Estimated by a model fitted to DFT

TmNiSb (110) (F$\bar{4}$3m) covered by YbSi$_2$ (10$\bar{1}$1) (P6/mmm)
functional: surrogate r2SCAN+rVV10
remark: this method failed a lab check: work of separation
work of separation W$_{sep}$: 1.93 J/m²

Sr$_2$Ge (001) (Pnma) covered by Co$_2$B (101) (I4/mcm)
functional: surrogate r2SCAN+rVV10
remark: this method failed a lab check: work of separation
work of separation W$_{sep}$: 2.09 J/m²

PdSb$_2$ (111) (Pa$\bar{3}$) covered by In (101) (I4/mmm)
functional: surrogate r2SCAN+rVV10
work of separation W$_{sep}$: 2.09 J/m²

La$_2$Si$_2$O$_7$ (011) (P2$_1$/c) covered by MgPd (110) (Pm$\bar{3}$m)
functional: surrogate r2SCAN+rVV10
remark: this method failed a lab check: work of separation
work of separation W$_{sep}$: 1.03 J/m²

La$_2$BiO$_2$ (101) (I4/mmm) covered by Al (100) (Fm$\bar{3}$m)
functional: surrogate r2SCAN+rVV10
work of separation W$_{sep}$: 1.16 J/m²

Sn (100) in contact with rock salt-type NaCl (001)
functional: surrogate r2SCAN+rVV10
remark: this method failed a lab check: a work of adhesion's change between two substrates
work of separation W$_{sep}$: 0.28 J/m²

KNiF$_3$ (100) (Pm$\bar{3}$m) covered by Si (110) (Fd$\bar{3}$m)
functional: surrogate r2SCAN+rVV10
work of separation W$_{sep}$: 0.61 J/m²

Co (110) (Fm$\bar{3}$m) covered by Zr$_5$Ge$_3$ (10$\bar{1}$0) (P6$_3$/mcm)
functional: surrogate r2SCAN+rVV10
work of separation W$_{sep}$: 3.82 J/m²

Ho$_2$O$_2$Se (0001) (P$\bar{3}$m1) covered by YOF (0001) (R$\bar{3}$m)
functional: surrogate r2SCAN+rVV10
work of separation W$_{sep}$: 1.52 J/m²

W (100) (Im$\bar{3}$m) covered by Ti$_5$Si$_4$ (001) (P4$_1$2$_1$2)
functional: surrogate r2SCAN+rVV10
work of separation W$_{sep}$: 5.39 J/m²

LaZn$_5$ (0001) (P6/mmm) covered by LaCu$_2$ (0001) (P6/mmm)
functional: surrogate r2SCAN+rVV10
work of separation W$_{sep}$: 2.82 J/m²

Pnma NiGe(001) on a R-3 BaSnF6(10-10) substrate
functional: surrogate r2SCAN+rVV10
remark: this method failed a lab check: work of separation
work of separation W$_{sep}$: 0.32 J/m²

Rh (100) (Fm$\bar{3}$m) covered by Co$_2$FeAl (111) (Fm$\bar{3}$m)
functional: surrogate r2SCAN+rVV10
work of separation W$_{sep}$: 4.9 J/m²

Ge$_4$As$_2$Te$_7$ (0001) (R$\bar{3}$m) covered by Pd$_2$Si (0001) (P$\bar{6}$2m)
functional: surrogate r2SCAN+rVV10
remark: this method failed a lab check: work of separation
work of separation W$_{sep}$: 1.12 J/m²

Ca(001) on Li-ended LiAlO2(101) (γ-LiAlO2 structure)
functional: surrogate r2SCAN+rVV10
remark: this method failed a lab check: a work of adhesion's change between two substrates
work of separation W$_{sep}$: 0.71 J/m²

Hf$_3$Te$_2$ (001) (I4/mmm) covered by Bi$_2$Ir$_2$O$_7$ (111) (Fd$\bar{3}$m)
functional: surrogate r2SCAN+rVV10
work of separation W$_{sep}$: 0.55 J/m²

Ru (0001) (P6$_3$/mmc) covered by CuAl (001) (C2/m)
functional: surrogate r2SCAN+rVV10
work of separation W$_{sep}$: 3.94 J/m²

YPd$_3$ (100) (Pm$\bar{3}$m) covered by TaN (100) (Fm$\bar{3}$m)
functional: surrogate r2SCAN+rVV10
work of separation W$_{sep}$: 2.91 J/m²

P-3m1 Ba3MgNb2O9(10-12) on Pm-3m UO3(100)
functional: surrogate r2SCAN+rVV10
work of separation W$_{sep}$: 1.68 J/m²

I41/amd BaCu2O2(112) on Pnnm InS(010)
functional: surrogate r2SCAN+rVV10
work of separation W$_{sep}$: 0.98 J/m²

Be (0001) in contact with Ta-terminated TaN (0001) (tungsten carbide type)
functional: surrogate r2SCAN+rVV10
remark: this method has passed no lab check, and failed one on pairs that react
work of separation W$_{sep}$: 5 J/m²

P213 PtAl(100) on P-3m1 SrZn2P2(0001)
functional: surrogate r2SCAN+rVV10
remark: this method failed a lab check: work of separation
work of separation W$_{sep}$: 1.64 J/m²

LaP (100) (Fm$\bar{3}$m) covered by CsS (011) (Immm)
functional: surrogate r2SCAN+rVV10
work of separation W$_{sep}$: 0.26 J/m²

Ti$_3$Al (0001) (P6$_3$/mmc) covered by Co$_2$MnSi (211) (Fm$\bar{3}$m)
functional: surrogate r2SCAN+rVV10
work of separation W$_{sep}$: 4.62 J/m²

SrTiO$_3$ (100) (Pm$\bar{3}$m) covered by Zr$_2$InN (0001) (P6$_3$/mmc)
functional: surrogate r2SCAN+rVV10
remark: this method failed a lab check: work of separation
work of separation W$_{sep}$: 3.12 J/m²

ZnCr$_2$O$_4$ (110) (Fd$\bar{3}$m) covered by AlInAs$_2$ (100) (P$\bar{4}$m2) [zincblende (110)]
functional: surrogate r2SCAN+rVV10
work of separation W$_{sep}$: 1.85 J/m²

Pnnm NiSb2(010) on Pm-3m Sc3InN(100)
functional: surrogate r2SCAN+rVV10
work of separation W$_{sep}$: 1.95 J/m²

Ca$_2$ZnN$_2$ (110) (I4/mmm) covered by GaN (10$\bar{1}$0) (P6$_3$mc)
functional: surrogate r2SCAN+rVV10
work of separation W$_{sep}$: 1.3 J/m²

Fm-3m ScS(100) on P-1 Nb2Se9(001)
functional: surrogate r2SCAN+rVV10
remark: this method failed a lab check: work of separation
work of separation W$_{sep}$: 1.08 J/m²

Au (111) (Fm$\bar{3}$m) covered by IrO$_2$ (100) (P4$_2$/mnm)
functional: surrogate r2SCAN+rVV10
work of separation W$_{sep}$: 1.39 J/m²

BaF$_2$ (111) (Fm$\bar{3}$m) covered by VTc (111) (Pm$\bar{3}$m)
functional: surrogate r2SCAN+rVV10
remark: this method failed a lab check: work of separation
work of separation W$_{sep}$: 1.5 J/m²

P63/mmc Nb4AlC3(0001) on Pnna BiNbO4(010)
functional: surrogate r2SCAN+rVV10
remark: this method failed a lab check: work of separation
work of separation W$_{sep}$: 1.7 J/m²